# Neural-network predictions (not calculations)

1. orthorhombic Cd2ZnTe2Se (space group Cmc21, orthorhombic), vanadium substitutional on Zn, defect formation energy minimized over growth conditions: ML-r2SCAN+rVV10 with HSE06 band edges (remark: further charges may be stable) formation energy for EF in the middle of the band gap 1.0 eV
2. monoclinic Mo3Ge2 (space group C2/m, monoclinic): ML-r2SCAN meta-GGA shear modulus G 102 GPa